Estimates, from a fitted model

For each compound: ML-estimated bandgap [eV]; ML-estimated melting point T_m [kelvin]; ML-estimated enthalpy of formation [eV/atom]; ML-estimated characteristic Debye temperature [K]; ML-estimated thermal conductivity λ [W/(cm K)]
Ti0.85Si0.15Cl2 (P-3m1): 1.64, 873, -1.78, 242, 0.018
Ga₀.₉₇In₀.₀₃P: 2.25, 1588, -0.51, 435, 0.41
Pr₃Ti₂AuO₁₀: 2.51, 1908, -3.14, 397, 0.017
Cs₃Ca₃ZrBr₁₃: 4.18, 943, -2.14, 136, 0.0044
Sr₂CdMoO₆ (P2₁/c, monoclinic): 2.67, 1900, -2.50, 384, 0.021
CdF6B6N4Cl2: 5.31, 695, -1.99, 291, 0.027
K₀.₁Na₀.₉Nb₂PS₁₀: 1.78, 929, -0.77, 235, 0.014
Ca2NiTeO6: 3.68, 1957, -2.27, 489, 0.029
Ba₄GaAgSe₆: 2.31, 1454, -1.71, 201, 0.0065
ordered Al₀.₈₇₅Ga₀.₁₂₅P: 2.47, 2102, -0.76, 510, 0.23
Mg₀.₀₉Zn₀.₉₁O: 3.44, 1985, -1.91, 432, 0.15
Gd2SiNiO6: 4.35, 2111, -3.16, 490, 0.029
LaSbSe₀.₀₆S₁.₉₄Br₂: 2.24, 956, -1.42, 186, 0.0059
Li₁.₅Na₀.₅Ga₂GeS₆: 3.53, 1025, -0.98, 293, 0.019
MnPBr₃: 3.08, 692, -0.81, 153, 0.018
NaPPbO₄: 4.42, 1128, -2.20, 308, 0.015
KIn0.75Sc0.25I4O12: 4.05, 832, -0.82, 226, 0.010
As₂SO₅: 4.64, 523, -1.32, 237, 0.023
Ga2Mo2S7: 1.45, 1331, -0.86, 307, 0.047
RbHo2AsS7: 2.44, 1152, -1.35, 233, 0.009
Sn0.71Co0.29O2 (P42/mnm): 2.06, 1728, -1.69, 521, 0.16
Pb3I2S2: 1.80, 887, -0.57, 130, 0.0047
In₀.₂₂Ga₀.₇₈As: 1.12, 1317, -0.38, 311, 0.10
Cd3In2S6: 2.49, 1231, -0.72, 216, 0.019